Estimates for ideal, clean interfaces

F-43m LiAlSi(110) on Fm-3m HfO2(110) was studied in estimated r²SCAN+rVV10, where its work of separation equals 1.37 J/m².